Surrogate-model predictions

Formula & System & Method & E_b (energy released on pairing) for E_F = E_v + E_g/2 [eV] \\
\hline
gallium arsenide (GaAs) & complex formed by Li replacing Ga and an As antisite on the Ga site & ML-estimated HSE06 & 1.06 \\